Within ML-r2SCAN+rVV10, amorphous Co52W34Ba14 oxynitride with 44% N (remark: a learned potential made the glass) is found to have a mean bond distance of 2.227 angstrom.
Within ML-r2SCAN+rVV10, amorphous Si63B26Zn11 oxide (remark: a learned potential made the glass) is found to have a mean bond distance of 1.600 angstrom.
amorphous Al58Fe42 oxide was studied in ML-r2SCAN+rVV10 (remark: a learned potential made the glass), where its mean bond distance equals 1.893 angstrom.
Within ML-r2SCAN+rVV10, a-Si$_{0.4}$In$_{0.31}$Ge$_{0.29}$O$_{1.85}$ (remark: a learned potential made the glass) is found to have a mean bond distance of 1.862 angstrom.
amorphous Hf72Mg16La12 oxide was studied in ML-r2SCAN+rVV10 (remark: a learned potential made the glass), where its mean bond distance equals 2.150 angstrom.
a-SiH (density 1.882 g/cm³) was studied in ML-r2SCAN+rVV10 (remark: a learned potential made the glass), where its mean bond distance equals 2.319 angstrom.
Within ML-r2SCAN+rVV10, a-Ti$_{0.5}$La$_{0.5}$O$_{1.75}$ (remark: a learned potential made the glass) is found to have a mean bond distance of 2.266 angstrom.
Fe$_{0.61}$W$_{0.22}$P$_{0.17}$ amorphous alloy was studied in ML-r2SCAN (remark: a learned potential made the glass), where its mean bond distance equals 2.620 angstrom.
a-Al$_{0.63}$N$_{0.24}$H$_{0.08}$O$_{0.05}$ (density 2.154 g/cm³) was studied in ML-r2SCAN+rVV10 (remark: a learned potential made the glass), where its mean bond distance equals 2.037 angstrom.
a-S$_{0.54}$La$_{0.34}$Ca$_{0.12}$ was studied in ML-r2SCAN+rVV10 (remark: a learned potential made the glass), where its mean bond distance equals 2.704 angstrom.
amorphous Zn67Sn17In16 oxide was studied in ML-r2SCAN+rVV10 (remark: a learned potential made the glass), where its mean bond distance equals 2.039 angstrom.
amorphous La46Ta24N17Hf13 oxide was studied in ML-r2SCAN+rVV10 (remark: a learned potential made the glass), where its mean bond distance equals 2.253 angstrom.
Within ML-r2SCAN+rVV10, a-Hf$_{0.73}$Zr$_{0.22}$Ti$_{0.05}$O$_{x}$ (remark: a learned potential made the glass) is found to have a mean bond distance of 2.104 angstrom.
Within ML-r2SCAN+rVV10, Mn$_{0.91}$Hf$_{0.06}$Si$_{0.03}$ amorphous alloy (density 3.354 g/cm³) (remark: a learned potential made the glass) is found to have a mean bond distance of 2.344 angstrom.
amorphous Ti66Co19Mg15 oxide was studied in ML-r2SCAN+rVV10 (remark: a learned potential made the glass), where its mean bond distance equals 1.965 angstrom.
Within ML-r2SCAN+rVV10, amorphous Ga72Hf28 oxide (remark: a learned potential made the glass) is found to have a mean bond distance of 1.964 angstrom.
a-Al$_{0.52}$Hf$_{0.38}$Ta$_{0.1}$O$_{1.79}$ was studied in ML-r2SCAN+rVV10 (remark: a learned potential made the glass), where its mean bond distance equals 1.962 angstrom.
amorphous W73Zr27 oxide was studied in ML-r2SCAN+rVV10 (remark: a learned potential made the glass), where its mean bond distance equals 1.927 angstrom.
Within ML-r2SCAN+rVV10, amorphous silicon barium titanium oxynitride (Ba/(Si+Ba+Ti) = 0.22, Ti/(Si+Ba+Ti) = 0.1, N/(N+O) = 0.19) (remark: a learned potential made the glass) is found to have a mean bond distance of 2.095 angstrom.
amorphous silicon tellurium boron oxynitride (Te/(Si+Te+B) = 0.23, B/(Si+Te+B) = 0.08, N/(N+O) = 0.42) was studied in ML-r2SCAN+rVV10 (remark: a learned potential made the glass), where its mean bond distance equals 1.793 angstrom.
amorphous Si85Y11Zr4 oxynitride with 43% N was studied in ML-r2SCAN+rVV10 (remark: a learned potential made the glass), where its mean bond distance equals 1.816 angstrom.
a-Bi$_{0.91}$Si$_{0.09}$O$_{1.54}$ was studied in ML-r2SCAN+rVV10 (remark: a learned potential made the glass), where its mean bond distance equals 2.235 angstrom.
amorphous Al63Si37 oxide was studied in ML-r2SCAN+rVV10 (remark: a learned potential made the glass), where its mean bond distance equals 1.741 angstrom.
Within ML-r2SCAN+rVV10, amorphous Fe62Ta31Ti7 oxide (remark: a learned potential made the glass) is found to have a mean bond distance of 1.994 angstrom.